Estimated by a model fitted to DFT

Ca on Ga's site next to interstitial Be in β-Ga2O3 [C2/m] was studied in ML-HSE06, where its association energy for Ca_Ga(-1) + Be_i(+2) → Ca_Ga–Be_i(+1) equals 1.13 eV.